SrTiMgP₂ [I4̄m2]
functional: ML-HSE06
predicted band gap: 0.0 eV

Sc₂F₃ [Imm2]
functional: ML-HSE06
predicted band gap: 0.8 eV

Rb₃SmSb₂ [Cmce]
functional: ML-HSE06
remark: 4f levels left out
predicted band gap: 1.6 eV

Cs2TlBiS3 [Pnma]
functional: ML-HSE06+D3
predicted band gap: 2.6 eV